Estimates, from a fitted model

# ML-estimated formation enthalpy [eV atom⁻¹]; ML-estimated thermal conductivity [W/(m K)]; ML-estimated point of fusion [K]; ML-estimated highest phonon frequency ω_max [cm^-1]; ML-estimated volume per atom V₀ [Å³]
CuIrMnZr₂, -0.47, 5.9, 1500, 273, 16.81
NaLaO2, -2.96, 3.30, 2000, 446, 15.98
Ti2Ni3, -0.39, 9.2, 1400, 301, 12.93
Mg₂Ru₃, -0.02, 38.7, 1600, 337, 15.15
La₂Ru, -0.25, 2.54, 1100, 171, 28.6
TaW₇, -0.07, 117, 3400, 235, 16.05
ErTcBr7, -1.22, 0.80, 720, 284, 31.5
H2Se, -0.06, 4.19, 300, 3077, 17.22
MgP, -0.68, 3.64, 1500, 407, 19.67
F₄Y, -3.77, 4.96, 950, 544, 12.91
AuMn₈, -0.06, 11.1, 1500, 290, 14.07
Cu₃NiTe₂, -0.16, 10.8, 1100, 216, 17.37
Sm2SbS2Cl5, -1.92, 0.61, 870, 337, 25.9
IV, -0.56, 3.18, 1300, 242, 25.9
C₃F₇Mn₂, -2.02, 2.42, 790, 1259, 12.55
Co₁₇Sr₂, 0.01, 21.1, 1500, 307, 13.59
Pd₅Pt, -0.02, 59, 1800, 221, 14.82
PbRb₆Se₄, -1.15, 0.60, 1000, 148, 38.8
CrO₃₃Sb₁₂, -1.51, 7.1, 1400, 974, 12.61
Bi₂Sr, -0.67, 11.0, 1000, 118, 33.4
F2O4SeSi2 (space group C2/c), -2.53, 2.93, 800, 1101, 13.86
Sr2Mg2Ta2Mo3O15, -2.80, 2.46, 1800, 857, 11.85
Li0.1Mn0.85Mg0.15O2, -2.03, 5.1, 1500, 757, 10.78
Sr2NiO3, -2.44, 3.50, 2100, 590, 14.42